{"formula": "HoAs(100)/CaMoO4(001)", "xc": "ML-r2SCAN+rVV10", "remark": "this method failed a lab check", "ideal work of separation (W_sep) [J/m2]": 0.86}
{"formula": "F-43m GaAs(110) on F-43m CuCl(110)", "xc": "ML-r2SCAN+rVV10", "remark": "this method failed a lab check", "ideal work of separation (W_sep) [J/m2]": 0.93}
{"formula": "Fm-3m BaS(100) on Pm-3m RuAl(100)", "xc": "ML-r2SCAN+rVV10", "remark": "this method failed a lab check", "ideal work of separation (W_sep) [J/m2]": 2.01}
{"formula": "CaO(100)/Sc2SiO5(10-1) [P2_1/c], lattice match 2", "xc": "ML-r2SCAN+rVV10", "remark": "this method failed a lab check", "ideal work of separation (W_sep) [J/m2]": 0.92}
{"formula": "Al5C3N(0001)/GaAs(100)", "xc": "ML-r2SCAN+rVV10", "remark": "this method failed a lab check", "ideal work of separation (W_sep) [J/m2]": 0.87}
{"formula": "YPd3(100)/BaO(100)", "xc": "ML-r2SCAN+rVV10", "remark": "this method failed a lab check", "ideal work of separation (W_sep) [J/m2]": 1.50}
{"formula": "Ru(0001)/hexagonal NbN(10-11)", "xc": "ML-r2SCAN+rVV10", "remark": "this method failed a lab check", "ideal work of separation (W_sep) [J/m2]": 4.76}
{"formula": "Cr(110)/AgCoO2(10-10)", "xc": "ML-r2SCAN+rVV10", "remark": "this method failed a lab check", "ideal work of separation (W_sep) [J/m2]": 3.19}
{"formula": "BaMg2Sb2(10-11)/BaS(100), lattice match 2", "xc": "ML-r2SCAN+rVV10", "remark": "this method failed a lab check", "ideal work of separation (W_sep) [J/m2]": 0.62}
{"formula": "BaF2(110)/cubic CuI(110)", "xc": "ML-r2SCAN+rVV10", "remark": "this method failed a lab check", "ideal work of separation (W_sep) [J/m2]": 0.31}
{"formula": "Pr(0001)/BAs(111)B", "xc": "ML-r2SCAN+rVV10", "remark": "this method failed a lab check", "ideal work of separation (W_sep) [J/m2]": 2.93}
{"formula": "B13C2(0001)/PtTe2(0001)", "xc": "ML-r2SCAN+rVV10", "remark": "this method failed a lab check", "ideal work of separation (W_sep) [J/m2]": 1.37}
{"formula": "WS2(0001)/MnF2(100)", "xc": "ML-r2SCAN+rVV10", "remark": "this method failed a lab check", "ideal work of separation (W_sep) [J/m2]": 0.26}
{"formula": "LaP(100)/In5Cl9(10-11)", "xc": "ML-r2SCAN+rVV10", "remark": "this method failed a lab check", "ideal work of separation (W_sep) [J/m2]": 0.52}
{"formula": "BaMg2Sb2(10-11)/AlSb(110)", "xc": "ML-r2SCAN+rVV10", "remark": "this method failed a lab check", "ideal work of separation (W_sep) [J/m2]": 0.46}
{"formula": "VNi3(101)/Pt3Te4(0001)", "xc": "ML-r2SCAN+rVV10", "remark": "this method failed a lab check", "ideal work of separation (W_sep) [J/m2]": 2.70}